formula & space group & system & theory & remark & result \\
\hline
Ag$_{4}$F$_{10}$LiMgSb & P2$_{1}$/c & - & ML-r²SCAN+rVV10 & - & rigidity modulus 17 GPa \\
Mg2Cd2TeSe3 & C2 & interstitial H, in the growth that favours it most & ML-r²SCAN+rVV10 with HSE06 band edges & further charges may be stable & defect formation energy at mid-gap 1.8 eV \\
AgFePd$_{2}$Te$_{2}$ & F$\bar{4}$3m & (110)-oriented surface & ML-r2SCAN & - & γ$_{surf}$ 0.5 J m⁻² \\
MoS$_{2}$(0001) [P6$_{3}$/mmc] contacted by Nb$_{3}$Te(110) [Pm$\bar{3}$n] & - & - & ML-r²SCAN+rVV10 with HSE06 band edges & this method failed a lab check & n-SBH 0.6 eV \\